Surrogate-model predictions

Formula	Method	Remark	Work of separation [J/m²]
Pm-3m BaMoO3(100) on Fdd2 Sr3As4(110)	surrogate r2SCAN+rVV10	this method failed a lab check: work of separation	1.4